# Estimates from a network trained on simulations for known or invented materials

When FeRh₂Te₄ (space group C2/m) is calculated with ML-GGA-PBEsol, the ρ(300 K) is 97 μΩ-cm. When C16H32CoN2O16As4 (space group P-1) is calculated with ML-HSE, the predicted electronic band gap is 4.23 eV.